Surrogate-model predictions

At the estimated r²SCAN+rVV10 level, a Sc(0001)/Ta-terminated TaN(10−11) (tungsten carbide type) stack (remark: this method has passed no lab check, and failed one on pairs that react) shows a work of separation of 3.71 J/m². According to estimated r²SCAN+rVV10, CaSO4(001)/RbHoO2(0001) has a work of separation of 0.24 J/m². At the estimated r²SCAN+rVV10 level, Mo2N(001)/YSb(100) shows a work of separation of 2.89 J/m². At the estimated r²SCAN+rVV10 level, Nb3Si2(111)/SiTe2(01-11) shows a work of separation of 2.95 J/m².